Machine-learning estimates, not calculations

surrogate r²SCAN+rVV10 run on P21/m HfS3(001) on F-43m BeTe(110) finished: work of separation per unit area = 0.21 J m-2
surrogate r²SCAN+rVV10 run on Ti5Al2C3(0001)/fcc cobalt(111) finished: work of separation per unit area = 5.04 J m-2